{"compound": "MgSc2TiS6", "space_group": "R-3, #148", "system": "H_i", "method": "ML-r2SCAN with HSE06 band edges", "remark": "further charges may be stable", "(+1/0) donor level above the valence band [eV]": 1.60}
{"compound": "amorphous hafnium yttrium oxynitride (Y/(Hf+Y) = 0.38, N/(N+O) = 0.49)", "method": "ML-r2SCAN+rVV10", "remark": "a learned potential made the glass", "energy of formation ΔEf [eV/atom]": -2.76}
{"compound": "Rb3La(PO4)2", "space_group": "P-3m1, #164", "method": "ML-HSE06 hybrid DFT", "optical dielectric constant": 2.60}
{"compound": "amorphous Fe0.75Si0.06B0.19", "method": "ML-r2SCAN meta-GGA", "remark": "a learned potential made the glass", "material density [g/cc]": 7.15}